# Neural-network predictions for real and hypothetical materials

Calculations on Ca₂GdO₆Pd (P2₁/c) with ML-DFT-r2SCAN yield a Drude plasma frequency of 0.95 eV.

With ML-HSE06 + spin-orbit coupling, we obtain for the In₀.₃₇₅Ga₀.₆₂₅As/MgS₀.₅Se₀.₃₇₅Te₀.₁₂₅ heterojunction on a (001) InP substrate (remark: this method failed a lab check) a conduction band offset Ec(second layer) − Ec(first layer) of 1.10 eV.

Calculations on Al2InGe2Sb2As (P-1) (temperature: 300) with ML-r²SCAN+rVV10 yield an isotopically pure average lattice thermal conductivity at room temperature (r2SCAN, BTE) of 15.7 W m⁻¹ K⁻¹.

With ML-RPBE, we obtain for a (110) slab of B₄TbV (Pbam) a DFT-RPBE adsorption energy E_ads of H of -1.11 eV.

Calculations on a (010) slab of AsGe₄P₃Zn₂ (P2) (from the bulk band edges) with ML-r²SCAN+rVV10 yield an ionization potential of 5.01 eV.

Calculations on glassy silicon magnesium calcium oxide (Si₀.₅₆Mg₀.₃₃Ca₀.₁₁O₁.₅₆) with ML-r²SCAN+rVV10 (remark: a learned potential made the glass) yield a mass density (ρ) of 2.69 g/cc.

Calculations on amorphous As21Se42S37 with ML-r²SCAN+D3 (remark: a learned potential made the glass) yield a formation energy of 0.04 eV/atom.

With ML-r²SCAN+rVV10 with HSE06 band edges, we obtain for ZrOS (100) (P2₁3) with a LaCd (110) (Pm-3m) overlayer (remark: this method failed a lab check) an n-type barrier height of 0.54 eV.